These calculated values have been blurred a little, so none is exact

## m-HfO2, Mg on the Hf sublattice with a single Lu atom replacing Hf as its nearest neighbour
approximate HSE06 results
remark: the host may rearrange around Lu_Hf–Mg_Hf(+1); the host may rearrange around Lu_Hf–Mg_Hf(0)
+1/0 charge-state transition energy above the VBM: 0.51 eV